Recall: the ML-estimated thermal conductivity of CoCdTe2 is 0.0231 W/(cm K).
Gd7Si6FeO24 features an ML-estimated thermal conductivity of 0.035 W/(cm K).
BaFPbBiS3 (room temperature) — ML-estimated thermal conductivity: 1.18 W/mK
# ML-estimated thermal conductivity κ of SmFe4Cl12: 0.85 W m⁻¹ K⁻¹